Surrogate-model predictions

Formula & System & Functional & Pair binding energy (energy released on pairing) for Sn$_\text{Hf}$′′ + O$_\text{i}$′′ → (Sn$_\text{Hf}$-O$_\text{i}$)′′′′ [eV] \\
\hline
ferroelectric orthorhombic hafnia & Sn$_\text{Hf}$–O$_\text{i}$ & ML-predicted HSE06 & 0.24 \\